Machine-learning estimates, not calculations

| Formula | Symmetry | System | Theory | Result |
|---|---|---|---|---|
| HfO2 | P21/c | P_O-V_O pair [+1], monoclinic | ML-estimated HSE06 | migration barrier 2.57 eV |
| α-Al2O3 | - | vacancy left by a missing Al atom paired with Sn on the Al sublattice at nearest-neighbour distance | estimated HSE06 | binding energy (positive if they attract) (Sn_Al(+1) + v_Al(0) → Sn_Al–v_Al(+1)) 0.79 eV |